Estimates, from a fitted model

Chapter 3 focuses on Sr4TaB5Pd2O16, with an ML-estimated zero-frequency dielectric constant of 8.2.
The ML-estimated static relative permittivity of Ba<sub>2</sub>Ca<sub>0.94</sub>Zn<sub>0.06</sub>WO<sub>6</sub> is 19.5 at ambient temperature.
YSi<sub>3</sub>AsO<sub>10</sub> -> ML-estimated static dielectric constant: 5.8
Chapter 3 focuses on CsNdTa<sub>2</sub>O<sub>7</sub>, with an ML-estimated static dielectric constant of 45.9.